Surrogate-model predictions

Compound	Space group	Case	Method	Remark	Result
monoclinic HfZrO4 (HZO)	#7	K dopant on a Zr site complexed with a W dopant on a Hf site, an ordered alloy	ML-estimated hybrid DFT (HSE06)	-	binding energy of the complex for Fermi energy at mid-gap (energy cost of separating the pair) 1.49 eV
quartz (silica)	#154	Cd dopant on a Si site complexed with a K interstitial	ML-predicted hybrid DFT (HSE06)	-	binding energy of the complex for (Cd_Si-K_i)³⁻ formed from Cd_Si²⁻ + K_i⁻ (energy cost of separating the pair) 0.18 eV
4H-SiC	P63mc	vacancy of C next to interstitial Mn	surrogate hybrid DFT (HSE06)	-	binding energy of the complex for Fermi energy at the valence band edge (energy cost of separating the pair) -0.26 eV
monoclinic hafnium oxide	#14	As dopant on an O site complexed with a Cd dopant on a Hf site	ML-estimated hybrid DFT (HSE06)	-	binding energy of the complex for neutral pair from neutral constituents (energy cost of separating the pair) 4.26 eV
monoclinic zirconia	-	Cd dopant on a Zr site complexed with a Mg dopant on a Zr site	ML-predicted hybrid DFT (HSE06)	shallow levels aren't counted	(2-/4-) defect level below the bottom of the conduction band 3.18 eV
alpha-alumina	#167	C dopant on an Al site complexed with a F interstitial	estimated hybrid DFT (HSE06)	shallow levels aren't counted	(+/0) defect level above the top of the valence band 1.3 eV
bixbyite indium oxide	-	Cd dopant on an In site complexed with a vacant In site	ML-predicted hybrid DFT (HSE06)	-	binding energy of the complex for (Cd_In-Va_In)⁺ formed from Cd_In⁰ + Va_In⁺ (energy cost of separating the pair) 1.46 eV
α-gallium nitride	-	Nb dopant on a Ga site complexed with a Te dopant on a N site	ML-estimated hybrid DFT (HSE06)	-	binding energy of the complex for (Nb_Ga-Te_N)²⁺ formed from Nb_Ga⁺ + Te_N⁺ (energy cost of separating the pair) -0.15 eV
β-gallium oxide	-	Cl interstitial complexed with a F interstitial	ML-hybrid DFT (HSE06)	shallow levels aren't counted	(+/0) defect level below the bottom of the conduction band 3.29 eV
diamond-cubic germanium	#227	substitutional N atom complexed with a N interstitial	ML-estimated hybrid DFT (HSE06)	-	binding energy of the complex for (N_Ge-N_i)⁰ formed from N_Ge⁰ + N_i⁰ (energy cost of separating the pair) 2.08 eV
diamond cubic silicon	#227	C interstitial complexed with a Co interstitial	surrogate hybrid DFT (HSE06)	-	binding energy of the complex for (C_i-Co_i)⁺ formed from C_i⁰ + Co_i⁺ (energy cost of separating the pair) 0.99 eV
hexagonal lanthanum oxide	-	Va_La-mediated Re_La diffusion, 1+ charge state	surrogate hybrid DFT (HSE06)	-	migration barrier 2.31 eV
monoclinic InGaZnO4 (IGZO)	#10	Si dopant on an O site complexed with an Y dopant on a Zn site, an ordered alloy	ML-predicted hybrid DFT (HSE06)	shallow levels aren't counted	(5+/3+) defect level above the top of the valence band 1.1 eV